Output of a DFT surrogate for materials that may not exist (not first-principles results).

ML-r2SCAN run on Nb5Ga2Hf (Fmmm) finished: estimated energy gap = 0.00 eV
ML-r²SCAN+rVV10 run on Pr4Bi2Te (R-3m, rhombohedral) (remark: 4f levels left out) finished: estimated energy gap = 0.00 eV
ML-r²SCAN+rVV10 run on SnGe2Te3 (P-3m1, trigonal) finished: estimated energy gap = 0.00 eV
ML-r2SCAN run on Mg7ZnHg8Se8S8 (P-1) finished: estimated energy gap = 1.13 eV
ML-r2SCAN run on CaLa17Ga6O36 (P1, triclinic) finished: estimated energy gap = 0.00 eV
ML-r2SCAN run on Po6O13 (Imm2, orthorhombic) finished: estimated energy gap = 2.11 eV
ML-PBEsol run on Y3Cu8In (R3m, rhombohedral) finished: estimated energy gap = 0.00 eV
ML-r2SCAN run on Sr2LaGa12 (P212121, orthorhombic) finished: estimated energy gap = 0.00 eV